Estimates, from a fitted model

Columns: ML-estimated formation enthalpy [eV/atom]; ML-estimated modulus of compression [GPa]; ML-estimated tensile modulus [GPa]
Pr2MgCo2, -0.09 53 54
Ba8SiS6, -1.94 39 51
dysprosium(III) hydride, -0.63 90 133
HfCu, -0.19 120 134
Mn2Ga4CCl19, -1.28 13 16.2
Cr3O2, -1.42 170 212
Mo2Si [Pnma], -0.37 250 329
Sm2Sn2S7, -1.38 73 84
CaIrAl9, -0.33 90 118
GaRu3, -0.10 250 216
MgCo2Pd, -0.19 140 138
Al5As3S3, -0.94 49 71
ScPb3, -0.33 52 32.3
SiF2, -2.71 11 20.8
Zr5As3, -1.15 120 169
SnAl7, -0.01 72 73